A fitted model's guesses

We ran ML-r²SCAN+rVV10 on ML palladium diselenide contacted by vanadium nitride (100) and found that its work of adhesion W_adh for rigid separation is 0.94 J/m^2. We ran ML-r²SCAN with HSE06 band edges on Sb on Ga's site in Ga2SbP in P-4m2 (remark: further charges may be stable) and found that its trap level Et − Ev (1+/0) is 0.62 eV.